None of the values below was calculated or measured; each is a machine-learned estimate of what the named method would yield. Some random noise has been added.

Note on the vacancy-Ti pair (V_{O}–Ti_{i}) in hexagonal lanthanum oxide (P-3m1, No. 164): pair binding energy (> 0 is attractive) for neutral defects with estimated HSE06 is 1.10 eV.
Method: estimated HSE06; property: binding energy of the complex (neutral pair from neutral constituents, positive if bound); structure: interstitial Hf next to interstitial Mo in ZnTe (F-43m); value: 1.5 eV.
In this work, the defect-pair binding energy (all species neutral, positive for attraction) for a complex of an added Ta atom on top of the layer and substitutional Br on the Se site at nearest-neighbour separation in MoSe$_2$ monolayer at the estimated HSE06 level is 2.2 eV.
With estimated HSE06, the complex binding energy (neutral defects, isolated defects minus complex) for a boron interstitial complexed with a vanadium interstitial in ZrSiO$_{4}$ (I4$_{1}$/amd) is about 1.1 eV.
[estimated HSE06] The Eb (positive if bound) for neutral pair from neutral constituents for a Cl dopant on an O site complexed with Mo at an interstitial site in B4 zinc(II) oxide is about -0.9 eV.
Q: What is the estimated HSE06 binding energy E_b for neutral pair from neutral constituents (positive = bound) for the (N(O)–Se(O)) defect complex in B4 ZnO? A: -0.4 eV.
In the case of a Nb_B-V_B pair in c-BN, the complex binding energy (neutral pair from neutral constituents, energy released on pairing) from estimated HSE06 is 6.3 eV.
We consider a pair made of a substitutional zirconium impurity at the indium site and silver in an interstitial position in bixbyite In2O3 (Ia-3), for which the estimated HSE06 binding energy (positive if they attract) (between neutral defects) is about -0.2 eV.
Density functional theory with estimated HSE06 puts the binding energy (positive if they attract) (between neutral defects) for the (N<sub>i</sub>–Sn<sub>W</sub>) defect complex in 2H-tungsten(IV) sulfide (No. 194) at 0.31 eV.
For reference, the estimated HSE06 pairing energy for neutral pair from neutral constituents (energy cost of separating the pair) for a defect pair of a C-for-S substitution and Ru at an interstitial site (C_{S}–Ru_{i}) in tungstenite (WS2) (P6_3/mmc) is 2.7 eV.
Question: For a pair made of a substitutional gold impurity at the silicon site and interstitial fluorine (Au_Si–F_i) in zircon-type hafnium(IV) silicate, what is the binding energy E_b (neutral defects, energy released on pairing) in estimated HSE06? Answer: 2.0 eV.
In this work, the E$_{b}$ (neutral defects, energy released on pairing) for Ti on Mg's site next to interstitial N in MgO (Fm-3m) at the estimated HSE06 level is about 5.8 eV.
Here the binding energy (positive if they attract) (between neutral defects) for Cl on Se's site next to F on Se's site in 2H-WSe2 (P63/mmc) is given by estimated HSE06 as about 0.5 eV.
The value we adopt for the estimated HSE06 binding energy (positive if they attract) (between neutral defects) of the B_i-Ag_i associate in aluminum nitride is about 1.5 eV.
Question: For a cadmium atom occupying a nitrogen lattice site adjacent to a vanadium atom occupying a nitrogen lattice site in disilicon dinitride oxide (Cmc2_1), what is the binding energy (positive if they attract) (between neutral defects) in estimated HSE06? Answer: about 0.9 eV.
When an interstitial S atom next to an interstitial W atom (S_i–W_i) in CuAu-type InGaAs2 (an ordered alloy) is treated with estimated HSE06, the E_bind for neutral pair from neutral constituents (energy cost of separating the pair) is about 1.15 eV.
